Learned estimates of DFT results for known or invented materials.

Cmcm HfGe₂(001)/F4̄3m AlP(100) | ML-r2SCAN+rVV10 with HSE06 band edges (remark: this method failed a lab check) | electron barrier 0.91 eV
P6₃/mmc Os(0001)/I4₁/amd NbBO₄(100) | ML-r2SCAN+rVV10 with HSE06 band edges (remark: this method failed a lab check) | electron barrier 0.82 eV